These calculated values have been blurred a little, so none is exact.

We report the approximate hybrid DFT (HSE06) E_c − ε(+2/0) for the Se_As–Si_Ga complex in cubic gallium(III) arsenide as about 0.65 eV.
Modelling ML MoSSe (S side down) in contact with NbS₂ with approximate r2SCAN+rVV10, one finds that the work of separation without relaxation is about 0.01 J/m^2.
Within approximate HSE06 + SOC, the CBO (InAs₀.₆₈₇₅P₀.₃₁₂₅ − In₀.₆₈₇₅Ga₀.₃₁₂₅As) for In0.6875Ga0.3125As/InAs0.6875P0.3125 on InP(001) comes to about -0.46 eV.
The segregation energy from bulk GaN that approximate DFT (r2SCAN) assigns to F as an interstitial at the interface of In0.25Ga0.75N on GaN(0001) (2.85×10¹⁴ per cm²) is about -0.65 eV.
Property: E_c − ε(+1/−1); system: the Ge_Al–La_Al complex in α-aluminum oxide (R3̄c); approximate hybrid DFT (HSE06) value: about 2.14 eV.
